Calculated results with some random noise added

* alpha-quartz silicon(IV) oxide (space group P3221), Sn-for-Si substitution next to a F-for-O substitution: approximate HSE06 hybrid DFT (remark: the host may rearrange around F_O(0)) binding energy of the complex ((F_O–Sn_Si)^{×} formed from F_O^{×} + Sn_Si^{×}, > 0 is attractive) 2.26 eV
* c-boron monoarsenide, H interstitial defect next to a Be-for-B substitution: approximate HSE06 hybrid DFT binding energy of the complex ((Be_B–H_i)′′ formed from Be_B′ + H_i′, > 0 is attractive) -0.54 eV
* hafnon (hafnium(IV) silicate), vacancy on the Hf sublattice next to a F-for-O substitution: approximate HSE06 hybrid DFT (remark: the host may rearrange around F_O–v_Hf(+1)) binding energy of the complex ((F_O–V_Hf)^{•} formed from F_O^{•} + V_Hf^{×}, > 0 is attractive) 1.3 eV
* sapphire (aluminum(III) oxide), vacancy on the O sublattice next to a N-for-O substitution: approximate HSE06 hybrid DFT binding energy of the complex ((N_O–V_O)^{••••} formed from N_O^{••} + V_O^{••}, > 0 is attractive) -0.47 eV